Surrogate-model predictions

We ran surrogate HSE06 hybrid DFT on La on In's site next to Zn on In's site in bixbyite In2O3 (Ia-3) (remark: shallow levels aren't counted) and found that its (+/0) charge transition level above the VBM is 0.69 eV.